Estimated by a model fitted to DFT

{"compound": "tetragonal ScPO₄(110)/orthorhombic SiSe₂(100) interface", "method": "ML-r²SCAN+rVV10", "work of separation (WoS) [J m-2]": 0.18}
{"compound": "trigonal Ta₂C(011̄1)/orthorhombic CoGe₂(110) interface", "method": "ML-r²SCAN+rVV10", "work of separation (WoS) [J m-2]": 3.64}